# Machine-learning estimates

ML-DFT-r2SCAN run on orthorhombic cesium niobium telluride Cs3NbTe4 (space group #62) (remark: without LO-TO splitting) finished: highest optical phonon frequency at Γ = 249 cm-1